These calculated values have been blurred a little, so none is exact

monoclinic HfO2 (P21/c), Nb on Hf's site next to Sn on Hf's site
functional: approximate hybrid DFT (HSE06)
(3-/2-) defect level above the top of the valence band: 5.37 eV